At the ML-r²SCAN+rVV10 with HSE06 band edges level, cubic TmAu(111) deposited on tetragonal Bi2O2Se(112) (remark: this method failed a lab check; 4f levels left out) shows a Schottky barrier Φn of -0.63 eV.
According to ML-r²SCAN+rVV10, SnCaCu2Te3Se (space group Cm) (remark: without LO-TO splitting) has an ω_max(Γ) of 232 cm⁻¹.
At the ML-HSE06 with spin–orbit coupling level, AlAs/AlAs1−xPx (x = 0.8125) on AlP0.875Sb0.125(110) (remark: this method failed a lab check) shows a valence-band offset (AlAs minus AlAs0.1875P0.8125) of 0.50 eV.
At the ML-r²SCAN+rVV10 with HSE06 band edges level, a Sb(0001)/B2O3(01−11) (trigonal boria structure) stack shows a Schottky barrier Φn of 3.17 eV.
At the ML-r²SCAN level, Fe0.75B0.13P0.12 metallic glass (remark: a learned potential made the glass; the modulus is about 15% above a fully relaxed glass's) shows a Young's modulus of 160 GPa.
At the ML-r²SCAN+rVV10 level, GaRb2BSe4 (space group P-3m1) shows a predicted Eg of 1.48 eV.
According to ML-r²SCAN+rVV10, the cubic TiW(100) [bcc (100)]/cubic YSb(100) interface (remark: this method failed a lab check) has a work of separation of 2.27 J/m2.
According to ML-r²SCAN, a solid solution of sulfur in aluminum at a temperature of 400 K has a segregation free energy at grain boundaries (ΔF_seg) of -1.10 eV.
At the ML-r²SCAN level, MgCaSi4Ge27 (space group Cmm2) shows a G-modulus of 46.6 GPa.
At the ML-r²SCAN+rVV10 with HSE06 band edges level, the tetragonal Bi2O2Se(101)/tetragonal CuInSe2(101) heterojunction shows a valence-band offset (Bi2O2Se minus CuInSe2) of -0.43 eV.
According to ML-r²SCAN, a (131)-oriented BiIrCa4 surface (space group C2/c) has an E_ads(C) from r2SCAN of 2.68 eV.
According to ML-HSE, (VO)2(SeO3)3 (space group P21/c) has a predicted Eg of 3.32 eV.